Machine-learning estimates, not calculations

[ML-estimated HSE06 hybrid DFT] cubic diamond (carbon), vacancy–Na complex (V_C–Na_i) (remark: shallow levels aren't counted): charge-state transition level (0/-1) under the CBM = 2.86 eV